Estimated by a model fitted to DFT

| Formula | Space group | Case | Method | Result |
|---|---|---|---|---|
| InGaZnO4 | P2/m | nearest-neighbour configuration of substitutional Li on the Zn site and W occupying one Ga site, an ordered alloy | ML-estimated HSE06 | charge-neutral pair binding energy 2.82 eV |
| monoclinic HfO2 | - | one Fe atom in place of a host Hf atom paired with F occupying one O site at nearest-neighbour distance | estimated HSE06 | energy released by the reaction F_O(+1) + Fe_Hf(-2) → F_O–Fe_Hf(-1) 0.93 eV |
| α-quartz SiO2 | - | nearest-neighbor pair of substitutional Nb on the Si sublattice and a Mg atom occupying a Si site | ML-predicted HSE06 | defect-pair binding energy for Mg_Si(-2) + Nb_Si(+1) → Mg_Si–Nb_Si(-1) 2.48 eV |
| alpha-SnO | - | nearest-neighbor pair of zinc on the tin site and a potassium atom occupying a tin site | ML-predicted HSE06 | neutral-state association energy 0.41 eV |